Within ML-r2SCAN with HSE06 band edges, Se vacancy in CuMg2AlSe4 [I-42m] (remark: further charges may be stable) is found to have a (0/-) acceptor level below the conduction band of 0.20 eV.